amorphous Y2O3–Al2O3–SiO2 (36.9 mol% Y2O3, 27 mol% Al2O3, 36.1 mol% SiO2); ML-r2SCAN (remark: a learned potential made the glass); formation energy: -3.40 eV/atom
fcc indium, dilute Si dopant; ML-r2SCAN; heat of solution from its element: 1.23 eV